Within ML-r2SCAN with HSE06 band edges, an Ag_i center in AgNbS4Si (Pnma) (in the growth that favours it most) (remark: further charges may be stable) is found to have a formation energy with Fermi level in mid gap of 0.6 eV.
Within ML-r2SCAN with HSE06 band edges, an Au_V center in Cu3VS4 (copper vanadium sulfide) (P-43m) (in the growth that favours it most) (remark: further charges may be stable) is found to have a formation energy with Fermi level in mid gap of 1.7 eV.
Within ML-r2SCAN+rVV10 with HSE06 band edges, a N_Sb center in Mg3Sb2 (magnesium antimonide) (P-3m1) (in the growth that favours it most) (remark: further charges may be stable) is found to have a formation energy with Fermi level in mid gap of 1.5 eV.
A H_i center in BaF2O5TeW (P21/c) (in the growth that favours it most) was studied in ML-r2SCAN with HSE06 band edges (remark: further charges may be stable), where its formation energy with Fermi level in mid gap equals 0.3 eV.
Within ML-r2SCAN with HSE06 band edges, a Va_H center in Rb2PtH6 (rubidium platinum hydride) (Fm-3m) (in the growth that favours it most) (remark: further charges may be stable) is found to have a formation energy with Fermi level in mid gap of 0.7 eV.
A U_Ti center in Bi12TiO20 (bismuth titanium oxide) (I23) (in the growth that favours it most) was studied in ML-r2SCAN with HSE06 band edges (remark: further charges may be stable), where its formation energy with Fermi level in mid gap equals -0.5 eV.
Within ML-r2SCAN with HSE06 band edges, a Mg_Cu center in Cu2S2SiTe2Zn (C2) (in the growth that favours it most) (remark: further charges may be stable) is found to have a formation energy with Fermi level in mid gap of 1.2 eV.
Within ML-r2SCAN+rVV10 with HSE06 band edges, V on Ge's site in GeS (Pnma) (in the growth that favours it most) (remark: further charges may be stable) is found to have a formation energy with Fermi level in mid gap of 1.5 eV.
A Ge_Si center in BaGeO5Si (C2/c) (in the growth that favours it most) was studied in ML-r2SCAN with HSE06 band edges (remark: further charges may be stable), where its formation energy with Fermi level in mid gap equals 0.3 eV.
A Hg_Zn center in ordered Hg0.25Zn0.75S (P-43m) (in the growth that favours it most) was studied in ML-r2SCAN+rVV10 with HSE06 band edges (remark: further charges may be stable), where its formation energy with Fermi level in mid gap equals 0.1 eV.
An O_F center in KF (potassium fluoride) (P63mc) was studied in an ML model of the study of a defect (r2SCAN+rVV10, against HSE06's band edges, with one trapped carrier's self-interaction removed) (remark: further charges may be stable), where its defect's formation energy in mid-gap, under the growth that favours it equals 1.2 eV.
Within ML-r2SCAN with HSE06 band edges, a Ga_i center in ordered Ga0.5In0.5Se (I-42d) (in the growth that favours it most) (remark: further charges may be stable) is found to have a formation energy with Fermi level in mid gap of 1.6 eV.